ML estimates:

Formula & Space group & System & Theory & Result \\
\hline
PtSiSeS$_2$ & C2/m & at T = 300 K & ML-r2SCAN+rVV10 & isotopically pure lattice thermal conductivity 18.1 W m-1 K-1 \\
RbCuGeTe3 & P4cc & temperature: 300 & ML-r²SCAN & isotopically pure average lattice thermal conductivity at 300 K (r2SCAN, BTE) 0.36 W m-1 K-1 \\
TiSnTl$_3$Te$_4$I & P2$_1$/c & - & ML-r2SCAN+rVV10 & isotopically pure average lattice thermal conductivity at 300 K (r2SCAN, BTE) 0.304 W m-1 K-1 \\
PdIn$_2$CaO$_6$ & R3 & at T = 300 K & ML-r²SCAN & isotopically pure lattice thermal conductivity 9.7 W m-1 K-1 \\
ScTaInSbO8 & Cc & at 300 K & ML-r²SCAN & isotopically pure lattice thermal conductivity 7.4 W m-1 K-1 \\
ZrMg$_3$O$_5$ & C2/m & at T = 300 K & ML-r²SCAN & isotopically pure lattice thermal conductivity 7.0 W m-1 K-1 \\
GaAlMg$_2$F$_{12}$ & Imm2 & at T = 300 K & ML-r2SCAN+U & isotopically pure lattice thermal conductivity 3.5 W m-1 K-1 \\
VIn$_2$ScO$_6$ & R3 & at T = 300 K & ML-r2SCAN+U & isotopically pure lattice thermal conductivity 7.9 W m-1 K-1 \\
ZrMg$_2$BiO$_6$ & R3 & at T = 300 K & ML-r²SCAN & isotopically pure lattice thermal conductivity 4.5 W m-1 K-1 \\
In$_2$Al$_2$Ta$_2$RaO$_{12}$ & P-1 & at T = 300 K & ML-r²SCAN & isotopically pure lattice thermal conductivity 3.8 W m-1 K-1 \\
CuBiLa$_2$S$_5$ & Pnma & temperature: 300 & ML-r²SCAN & isotopically pure average lattice thermal conductivity at 300 K (r2SCAN, BTE) 1.16 W m-1 K-1 \\
CuGaO2 & P63/mmc & temperature: 300 & ML-r²SCAN & isotopically pure average lattice thermal conductivity at 300 K (r2SCAN, BTE) 33 W m-1 K-1 \\